CsRbNa2Hf2O6 (P-1) by ML-r2SCAN => vibrational free energy at 50 K 50.6 meV/atom
Ni12Ge3Se2 (I-4m2) by ML-r2SCAN+rVV10 => Im ε_inter at ħω = 1.5 eV 33.4
SrCaMg2Al2Fe2Rh4 (P-3m1) by ML-r2SCAN => ρλ product along the best axis 20.9 ×10⁻¹⁶ Ω m²
In2MoO6 (P321) by ML-HSE06 => mass per unit volume 6.39 g/cm3
Mn2AgGa3 (Cmmm) by ML-r2SCAN => ρλ along the worst axis 23.3 ×10⁻¹⁶ Ω m²
Ta4Fe5Ga (P4/mmm) by ML-r2SCAN => N(EF) with SOC 0.510 per eV per atom
Mg4ZnCd2Si4P10 (C2) by ML-r2SCANh, of the electrons alone, at long wavelengths => n 2.77
AgAlSe2 (I-42d), neutral Se vacancy, Se-rich by ML-r2SCAN => formation energy before geometry optimization 4.29 eV
Ni4B4WO13 (Immm) by ML-HSE06 => predicted Eg (with SOC) 3.52 eV
FrRbCu2Te2 (Cm) by ML-r2SCAN+rVV10 => mass per unit volume 5.67 g/cm3
CaAl2SiS6 (P1) by ML-r2SCAN => hole Fröhlich coupling constant 3.8
interface of In0.75Ga0.25As0.4375P0.5625 with In0.4375Al0.125Ga0.4375As, strained to AlSb (110) by ML-HSE06+SOC => predicted Eg(In0.75Ga0.25As0.4375P0.5625) 0.316 eV
lanthanum hexaboride (111) [Pm-3m]/tungsten(110) [Im-3m] by ML-r2SCAN+rVV10 => shortest nearest-neighbour distance across the interface 2.20 Å
P6222 NbSi2(10-10) on F-43m GaAs(110) by ML-r2SCAN+rVV10 => interface dipole Δ -1.10 eV
Sr2BeTi2O7 (P-421m) by ML-r2SCAN+SOC => CB spin splitting 0.0 meV
NiMnSb2O6 (C2/c) by ML-r2SCAN+U => formation energy per atom including spin-orbit coupling -1.54 eV atom⁻¹